Calculated results with some random noise added

Task: estimate the approximate hybrid DFT (HSE06) result for an O_i center in monoclinic ZrO2 [P2_1/c, No. 14].
Answer: (0/2−) CTL above the VBM 2.43 eV

Q: What does approximate hybrid DFT (HSE06) give for C on Si's site next to P on Si's site in β-Si3N4 [P63/m] (remark: C_Si–P_Si(-5) can rearrange into a lower defect; C_Si–P_Si(-5) has rearranged away from the named sites; the host may rearrange around C_Si–P_Si(-5); C_Si–P_Si(-5) may not be converged; some electrons of C_Si–P_Si(-5) may be the host's own)?
A: The (3−/5−) CTL above the VBM is 5.44 eV.

Task: estimate the approximate hybrid DFT (HSE06) result for H_i-H_i in ZB InP.
Answer: (2+/0) CTL above the VBM 0.47 eV

Q: What does approximate hybrid DFT (HSE06) give for Ga on Si's site next to Mg on Si's site in 4H-SiC [P63mc]?
A: The (2−/3−) CTL above the VBM is 1.73 eV.

Q: What does approximate hybrid DFT (HSE06) give for an Al_Si center in hafnon (HfSiO4)?
A: The (+/0) CTL above the VBM is 0 eV.

Task: estimate the approximate hybrid DFT (HSE06) result for C on B's site next to a vacancy of N in BN [F-43m] (remark: C_B–v_N can rearrange into a lower defect).
Answer: (+/0) CTL above the VBM 3.82 eV

Task: estimate the approximate hybrid DFT (HSE06) result for Mg_Ti-Nb_Ti in anatase (TiO2) (remark: the host may rearrange around Mg_Ti–Nb_Ti(+1)).
Answer: (+/−) CTL above the VBM 0.8 eV

Task: estimate the approximate hybrid DFT (HSE06) result for Zn_Al-H_i in corundum (Al2O3).
Answer: (+/0) CTL above the VBM 0.87 eV

Task: estimate the approximate hybrid DFT (HSE06) result for O_As-H_i in cubic AlAs.
Answer: (2+/0) CTL above the VBM 0.12 eV

Q: What does approximate hybrid DFT (HSE06) give for As_N-C_N in wurtzite GaN [P6_3mc, No. 186]?
A: The (0/−) CTL above the VBM is 1.01 eV.

Task: estimate the approximate hybrid DFT (HSE06) result for Cl_S-N_S in 2H-MoS2.
Answer: (0/−) CTL above the VBM 0.94 eV

Q: What does approximate hybrid DFT (HSE06) give for a Ga_Hf center in hafnium zirconium oxide HfZrO4 [Pc, No. 7] (ordered alloy)?
A: The (0/−) CTL above the VBM is 0.72 eV.